Learned estimates of DFT results for possibly hypothetical materials (not simulated directly).

According to ML-r²SCAN+rVV10, amorphous Al39Te16Se45 (remark: a learned potential made the glass) has a modulus of elasticity of 34.7 GPa.
At the ML-r²SCAN+rVV10 level, non-crystalline germanium-silicon-tellurium-selenium (45 at.% Ge, 18 at.% Si, 30 at.% Te and 7 at.% Se) (remark: a learned potential made the glass) shows a modulus of elasticity of 42.5 GPa.
According to ML-r²SCAN+rVV10, amorphous Cu33In31Ta29B7 oxide (remark: a learned potential made the glass) has a modulus of elasticity of 91 GPa.
According to ML-r²SCAN+rVV10, non-crystalline silicon-tellurium-sulfur (11 at.% Si, 34 at.% Te and 55 at.% S) (remark: a learned potential made the glass) has a modulus of elasticity of 15.3 GPa.
At the ML-r²SCAN+rVV10 level, non-crystalline Sr-doped HfO2 (23 cation % Sr) (remark: a learned potential made the glass) shows a modulus of elasticity of 117 GPa.
According to ML-r²SCAN+rVV10, non-crystalline indium-germanium-selenium (10 at.% In, 17 at.% Ge and 73 at.% Se) (remark: a learned potential made the glass) has a modulus of elasticity of 17.2 GPa.
At the ML-r²SCAN+rVV10 level, non-crystalline Ge-Nb-W-O (cation ratio Ge:Nb:W = 56:35:9) (remark: a learned potential made the glass) shows a modulus of elasticity of 47.5 GPa.
At the ML-r²SCAN+rVV10 level, amorphous Al52Ti28Sr20 oxide (remark: a learned potential made the glass) shows a modulus of elasticity of 100 GPa.
According to ML-r²SCAN+rVV10, amorphous Sb35Mg17Te48 (remark: a learned potential made the glass) has a modulus of elasticity of 26.3 GPa.
According to ML-r²SCAN+rVV10, non-crystalline germanium-arsenic-selenium (9 at.% Ge, 32 at.% As and 59 at.% Se) (remark: a learned potential made the glass) has a modulus of elasticity of 14.9 GPa.
At the ML-r²SCAN+rVV10 level, non-crystalline Pb-Al-O (cation ratio Pb:Al = 58:42) (remark: a learned potential made the glass) shows a modulus of elasticity of 46.4 GPa.
According to ML-r²SCAN+rVV10, non-crystalline Hf-Si-Al-O (cation ratio Hf:Si:Al = 42:33:25) (remark: a learned potential made the glass) has a modulus of elasticity of 112 GPa.
According to ML-r²SCAN+rVV10, non-crystalline P29.7O62.6N7.7 (remark: a learned potential made the glass) has a modulus of elasticity of 62 GPa.
At the ML-r²SCAN+rVV10 level, non-crystalline Zr-P-Al-O (cation ratio Zr:P:Al = 58:33:9) (remark: a learned potential made the glass) shows a modulus of elasticity of 94 GPa.
At the ML-r²SCAN+rVV10 level, amorphous Si57Al30Ca13 oxide (remark: a learned potential made the glass) shows a modulus of elasticity of 77 GPa.
At the ML-r²SCAN+rVV10 level, amorphous Si68Sr20La12 oxide (remark: a learned potential made the glass) shows a modulus of elasticity of 66 GPa.
At the ML-r²SCAN+rVV10 level, non-crystalline Si-Al-B-Nb-O (cation ratio Si:Al:B:Nb = 50:31:14:5) (remark: a learned potential made the glass) shows a modulus of elasticity of 69 GPa.
According to ML-DFT (r2SCAN), non-crystalline yttrium-tantalum-silicon-carbon (22 at.% Y, 5 at.% Ta, 20 at.% Si and 53 at.% C) (remark: a learned potential made the glass; the modulus is about 15% above a fully relaxed glass's) has a modulus of elasticity of 123 GPa.
According to ML-r²SCAN+rVV10, melt-quenched amorphous Hf0.84Al0.16OxNy (N/(N+O) = 0.5) (remark: a learned potential made the glass) has a modulus of elasticity of 168 GPa.
At the ML-r²SCAN+rVV10 level, non-crystalline ITO (Sn:In = 61:39) (remark: a learned potential made the glass) shows a modulus of elasticity of 121 GPa.
At the ML-r²SCAN+rVV10 level, non-crystalline aluminum-zinc-selenium (25 at.% Al, 10 at.% Zn and 65 at.% Se) (remark: a learned potential made the glass) shows a modulus of elasticity of 30.4 GPa.
According to ML-r²SCAN+rVV10, non-crystalline La33.4Al5.6Hf3.9O38.8N18.3 (remark: a learned potential made the glass) has a modulus of elasticity of 80 GPa.
At the ML-r²SCAN+rVV10 level, non-crystalline La/Ti-doped Al2O3 (20 cation % La and 3 cation % Ti) (remark: a learned potential made the glass) shows a modulus of elasticity of 121 GPa.
At the ML-r²SCAN+rVV10 level, amorphous Si60Al23B17 oxynitride with 41% N (remark: a learned potential made the glass) shows a modulus of elasticity of 137 GPa.
At the ML-r²SCAN+rVV10 level, non-crystalline Ti-Zr-Hf-Y-O (cation ratio Ti:Zr:Hf:Y = 50:23:18:9) (remark: a learned potential made the glass) shows a modulus of elasticity of 132 GPa.
According to ML-r²SCAN+rVV10, amorphous Hf48Y22Nb21Zr9 oxide (remark: a learned potential made the glass) has a modulus of elasticity of 127 GPa.
According to ML-DFT (r2SCAN), amorphous W83Ti17 (remark: a learned potential made the glass; the modulus is about 15% above a fully relaxed glass's) has a modulus of elasticity of 200 GPa.
At the ML-r²SCAN+rVV10 level, non-crystalline Ta-Ti-Sc-O (cation ratio Ta:Ti:Sc = 60:30:10) (remark: a learned potential made the glass) shows a modulus of elasticity of 101 GPa.
According to ML-r²SCAN+rVV10, non-crystalline Hf-Ti-La-Ba-O (cation ratio Hf:Ti:La:Ba = 64:22:8:6) (remark: a learned potential made the glass) has a modulus of elasticity of 124 GPa.
According to ML-r²SCAN+rVV10, amorphous Y45Al32Ta23 oxynitride with 21% N (remark: a learned potential made the glass) has a modulus of elasticity of 123 GPa.
According to ML-r²SCAN+rVV10, non-crystalline (Al0.7Y0.3)2O3 (remark: a learned potential made the glass) has a modulus of elasticity of 130 GPa.
According to ML-DFT (r2SCAN), amorphous gallium-iron-boron (76 at.% Ga, 14 at.% Fe and 10 at.% B) (remark: a learned potential made the glass; the modulus is about 15% above a fully relaxed glass's) has a modulus of elasticity of 80 GPa.